Estimates, from a fitted model

For each compound: ML-estimated enthalpy of formation from the elements [eV/atom]; ML-estimated modulus of compression [GPa]
CeLi2 | 0.01, 18
YbNi2Sb | -0.64, 120
DySbOF4 | -3.26, 55
Pr3Si2Se8Br | -1.50, 46
FeBrO | -1.25, 33
ErHoO3 | -3.91, 160
ZrSe1.79S0.21 | -1.53, 37
Gd0.9Ho0.1CoO2.968 | -2.62, 190